Estimates, from a fitted model

The ML-estimated optical dielectric constant associated with Ce0.9Pr0.1O1.915 is 4.44.
The ML-estimated energy gap associated with CuGaZrTe4 is 0.47 eV.
The ML-estimated bulk modulus associated with AsCl5 is 4.91 GPa.
The ML-estimated lattice parameter c associated with tetragonal CrInCu2S4 (I-42d) is 10.18 Å.
The ML-estimated optical dielectric constant associated with Sn0.9956Se0.2Te0.8 is 33.8.
The ML-estimated thermal conductivity associated with Ba3Hf2Te7 is 0.493 W/m·K.
The ML-estimated dielectric constant associated with Al2Bi3HO8 is 33.9.
The ML-estimated thermal expansion coefficient α associated with Sc2Si is 10 10⁻⁶/K.
The ML-estimated dielectric constant associated with Ba2BeGe2O7 is 10.2.
The ML-estimated shear modulus G associated with CaHg3Au6F26 is 9 GPa.
The ML-estimated transverse sound velocity associated with BaY2O4 is 3480 m/s.
The ML-estimated energy gap associated with KCdCClO3 is 4.87 eV.
The ML-estimated energy gap associated with rhombohedral CsScSe2 (R-3m) is 2.34 eV.
The ML-estimated thermal conductivity associated with PbO0.83Se0.17 is 1.09 W/m·K.
The ML-estimated ionisation energy associated with NbAl2Cl11 is 8.0 electron-volts.
The ML-estimated enthalpy of formation associated with Ba2Ge10Br2O21 is -2.14 eV/atom.